Ga2Fe possesses an ML-estimated bulk modulus of 107 GPa.

<!-- CsH4CN3 ML-estimated bulk modulus: 24 GPa -->

# ML-estimated bulk modulus of CdBr (F-43m): 12 gigapascals

Mn3Be2Re6O20 is known to have a room-temperature ML-estimated bulk modulus of 205 GPa.

Moreover, Sr2CdS3 has an ML-estimated modulus of compression of 59 GPa.

Parameter used for Ba2MgTe4O10Cl2 — ML-estimated bulk modulus: 39 GPa

Chapter 3 focuses on K3Si3Ge, with an ML-estimated bulk modulus B of 22.5 gigapascals.